# Output of a DFT surrogate for known or invented materials (not calculations)

When Ca migration by the interstitial mechanism in CaS (space group Fm-3m) (charge: 2, path: the easiest) is calculated with ML-HSE06 on a learned potential's paths, the migration barrier is 1.0 eV. We ran ML-r2SCAN+rVV10 on C11H10BrMoO2 (space group P21) and found that its m_e* is 12 mₑ. We ran ML-DFT-HSE06 on La2SbS5Br (space group Pnma) and found that its high-frequency dielectric constant is 7.3. When the (111) surface of Y3CuSe2 (space group C2/m) is calculated with ML-DFT-r2SCAN, the surface formation energy is 0.8 J/m^2. When orthorhombic Ni2InGaS5 (space group Cmc21) is calculated with ML-r2SCAN+rVV10 (remark: without LO-TO splitting), the highest phonon wavenumber at q = 0 (without LO–TO splitting) is 393 cm-1. When Ag(Hg) in tetragonal ordered Cd0.5Hg0.5S (space group P-4m2) is calculated with ML-r2SCAN with HSE06 band edges (remark: further charges may be stable), the acceptor ionization energy (0/-1) is 0.3 eV. We ran ML-DFT-r2SCAN on the (10-11) surface of Y5Zr6V6B3Pd4 (space group P-62m) and found that its surface formation energy is 1.7 J/m^2. When monoclinic La14Cr2Se15O8 (space group Pc) is calculated with ML-DFT-r2SCAN, the m_e* is 10 mₑ. We ran ML-r2SCAN with HSE06 band edges on N on O's site in Pb2(SO4)F2 (space group C2/c) (remark: further charges may be stable) and found that its acceptor ionization energy (0/-1) is 1.3 eV. We ran ML-DFT-r2SCAN on orthorhombic Cs2KBe3Al2H21Os (space group Fmm2) and found that its high-frequency dielectric constant is 2.9. When Ru2FeB2 (space group P4/mbm) is calculated with ML-DFT-r2SCAN, the predicted bandgap is 0.0 eV. When orthorhombic LaAl2Fe3N5 (space group Pmc21) is calculated with ML-DFT-r2SCAN, the predicted bandgap is 0.2 eV.